Estimates, from a fitted model

Columns: ML-estimated incompressibility [GPa]; ML-estimated Debye characteristic temperature [kelvin]
CrNbS4: 49.5 310
ScMoCo: 154 320
CoAgBi: 81 180
EuPGe3: 59 270
VGe2: 135 490
Na3NiF5.7O0.3: 45.7 380
AlH6N: 14.0 500
Cu3N0.88Pb0.12O0.396: 113 250
NbTiNi: 169 350
DyCd: 61 210
TbO3: 114 350
SmV3Na3Ni7O21: 109 470
ZnPO3: 90 430
LaBiS3: 60 240
Cd2N6: 38.6 240
Sc0.7Pt0.3F3.3: 34.9 310
Cr0.85Mn0.15B1.92 (space group P6/mmm, No. 191): 223 900
LaTa3AlAsO13: 148 410
LaSr0.52Ba0.48NiO4: 123 370
K2ZnI4: 10.8 110
Ga(ClO3)3: 21.6 270
Si2Al: 85 510
ScTe2: 47.1 220
Sr2CaNi2Bi2O8: 82 320
ZrCdO3: 159 430
Nb2GaB: 191 490
ScCr3B4O12: 198 770
La2SrAl2O7 (space group I4/mmm, No. 139): 160 560
Tb2Cu2Te5: 54 190
IrS2.87F0.13: 116 360
ZrBi2Se5 (space group P21/c, No. 14): 37.5 180
RhB2: 260 590